# Machine-learning estimates for materials that may not exist (not calculations)

Rb2NaAlBr6 (space group P-3m1)
functional: ML-r²SCAN+rVV10
hole mass: 1.85 m_e

As₁₈Ga₆Se₇₆ glass
functional: ML-r²SCAN+D3
remark: a learned potential made the glass
formation energy: -0.05 eV/atom

C₇₁H₅Pd₂₄ glass (2.014 g/cm3)
functional: ML-r²SCAN+rVV10
remark: a learned potential made the glass
formation energy: 0.43 eV/atom

PrFe₂SiMo₄C₄(112) slab (space group Cmcm)
functional: ML-r²SCAN
adsorption energy of N by r2SCAN: -1.46 eV